Machine-learning estimates, not calculations

At the ML-predicted HSE06 level, the Al-on-Si substitution directly beside substitutional Te on the C site in 4H-SiC shows a binding energy for all-neutral constituents of 3.1 eV.